Estimates for ideal, clean interfaces

cubic V₃Sb(111) deposited on β-Zr₂N₂S(0001); estimated r2SCAN+rVV10 (remark: this method failed a lab check: work of separation); W_sep: 2.91 J m-2
Ce(111) on TiSi2(001) (C49 structure); estimated r2SCAN+rVV10 (remark: this method has passed no lab check, and failed one on pairs that react); W_sep: 2.73 J m-2
interface between Zr(0001) and SrF₂(110); estimated r2SCAN+rVV10 (remark: this method failed a lab check: a work of adhesion's change between two substrates); W_sep: 0.89 J m-2
P42/mnm IrO2(110) on Pnma Ru2Si(010); estimated r2SCAN+rVV10; W_sep: 2.92 J m-2
CrB-type NiB(010) deposited on orthorhombic Cu₂GeTe₃(010); estimated r2SCAN+rVV10; W_sep: 1.17 J m-2
delafossite PtCoO₂(0001) deposited on hexagonal CaAgAs(10-10); estimated r2SCAN+rVV10 (remark: this method failed a lab check: work of separation); W_sep: 3.81 J m-2
Pm-3m Cu3Au(111) on I4/mmm Sr2TiO4(001); estimated r2SCAN+rVV10 (remark: this method failed a lab check: work of separation); W_sep: 0.87 J m-2
I41/amd Sn(101) on Fm-3m PbSe(100); estimated r2SCAN+rVV10 (remark: this method failed a lab check: work of separation); W_sep: 0.65 J m-2
cubic HfN(100) deposited on cubic HoTl(111); estimated r2SCAN+rVV10; W_sep: 1.8 J m-2
P63/mmc MoTe2(0001) on R-3m KHoS2(10-11); estimated r2SCAN+rVV10; W_sep: 0.22 J m-2
CrB-type NiB(010) deposited on cubic CoSi₂(110); estimated r2SCAN+rVV10; W_sep: 3.3 J m-2
CsCl-type YbPd(110) deposited on trigonal SrMg₂Bi₂(0001); estimated r2SCAN+rVV10 (remark: this method failed a lab check: work of separation); W_sep: 1.36 J m-2